Surrogate-model predictions

Fm-3m Co2MnGe(110) on Fm-3m NaH(100) was studied in ML-estimated r2SCAN+rVV10 (remark: this method failed a lab check: work of separation), where its ideal work of separation equals 0.97 J/m². Within ML-estimated r2SCAN+rVV10, rhombohedral Y2C(10-14)/cubic ScPd3(110) is found to have an ideal work of separation of 2.92 J/m².